NH4NiPO4·H2O (space group Pc) / ML-r²SCAN+U+rVV10 / electron effective mass m* 22.6 m_0
Ga3AlAs4 (space group P-43m), interstitial As, in the growth that favours it most / ML-r²SCAN with HSE06 band edges (remark: further charges may be stable) / defect formation energy with E_F halfway between the VBM and CBM 3.63 eV
Pb3ZrO5 (space group P21), I_i center / an ML model of the study of a defect (r²SCAN, against HSE06's band edges) (remark: further charges may be stable) / E_f(defect) at E_F = (E_V + E_C)/2 for the most favorable chemical potentials 2.62 eV
TaGa4 (space group Cmmm) / ML-r²SCAN, from the Fermi surface / mean free-carrier plasma frequency ω_pl 4.56 eV
BaCu2GeSe4 (space group P3121), Al on Ge's site / ML-r²SCAN+rVV10 with HSE06 band edges (remark: further charges may be stable) / (0/1−) defect level above the top of the valence band 0.07 eV
Rb2Rh2Cu4Ag5 (space group I4/mmm) / ML-r²SCAN / enthalpy of formation 0.13 eV per atom
InGaAs (37.5% In)/InP, pseudomorphic on GaAs(001) / ML-HSE06+SOC (remark: this method failed a lab check) / band offset VBM(first layer) − VBM(second layer) 0.44 eV
FeAl3Si2(001) on a RbLaS2(10-14) substrate / ML-r²SCAN+rVV10 with HSE06 band edges (remark: this method failed a lab check) / E_c − E_F at the interface 0.61 eV
RbSr2AsI2 (space group P-31c) / ML-r²SCAN / electron effective mass m* 0.46 m_0
interface between Ni3Sn4 and Ge(001) / ML-r²SCAN / interfacial energy σ 0.81 J m⁻²
KScO2 (space group R-3m) / ML-HSE / estimated band gap 5.44 eV
Sr10O(PO4)6 (space group P3), (11-20) surface, from the bulk band edges / ML-HSE / valence band maximum below the vacuum level 4.82 eV